Estimated by a model fitted to DFT

formula, theory, remark, work of separation [J/m²]
Pb(001)/rutile-type OsO2(110) interface, surrogate r2SCAN+rVV10, "this method has passed no lab check, and failed one on pairs that react", 1.36